Machine-learning estimates, not calculations

[estimated HSE06] monoclinic HfO2 (P21/c), zirconium replacing a hafnium atom beside phosphorus on the oxygen site (remark: shallow levels aren't counted): transition level below conduction band (+1/-1) = 3.23 eV